Neural-network predictions (not calculations)

triclinic Ti8SiBi2C7 (space group P-1) by ML-r2SCAN → shear modulus μ 91 GPa
VSe2/single-layer BiOCl contact by ML-r2SCAN+rVV10 with HSE06 band edges (remark: this method failed a lab check) → electron barrier height 0.55 eV
trigonal WMoZnO7(01-11) (space group P31), from the bulk band edges by ML-HSE06 → valence band maximum below the vacuum level 9.46 eV
Cd4CaO5 (space group R-3m) by ML-PBE0 → total (electronic + ionic) dielectric constant 17.5